Surrogate-model predictions

ML-predicted r2SCAN run on α-Al2O3, Ni in interstitial configuration [+1] finished: hopping barrier for long-range diffusion = 2.08 eV
ML-estimated r2SCAN run on Au, vacancy-assisted Co on Au sites (with V_Au), fcc finished: migration barrier = 0.65 eV
ML-HSE06 run on α-GaN, complex of S replacing a N atom and the Ga vacancy finished: binding energy of the complex formed via S_N(+1) + v_Ga(-1) → S_N–v_Ga(0) = 2.24 eV
surrogate HSE06 run on quartz (SiO2) (P3221), B on Si's site next to Cd on Si's site finished: charge-neutral pair binding energy = 1.72 eV
ML-estimated HSE06 run on zinc-blende InP, nearest-neighbour pair of Ag substituting for In and the O_P substitutional defect finished: E_B (neutral) = 1.88 eV
ML-r2SCAN run on ZnTe, interstitial I in the -1 charge state, zinc-blende finished: long-range migration barrier = 0.88 eV
estimated HSE06 run on rutile SnO2 (P42/mnm), first-neighbour pair formed by substitutional Al on the Sn site and the Si-on-Sn substitution finished: binding energy of the complex formed via Al_Sn(+1) + Si_Sn(+1) → Al_Sn–Si_Sn(+2) = 0.4 eV
ML-estimated HSE06 run on Hf0.5Zr0.5O2 in hafnia's polar orthorhombic form, with Hf and Zr in alternate (001) planes, La substituting for Hf paired with the O-on-Zr substitution at nearest-neighbour distance finished: charge-conserving binding energy for La_Hf(-1) + O_Zr(+1) → La_Hf–O_Zr(0) = 1.07 eV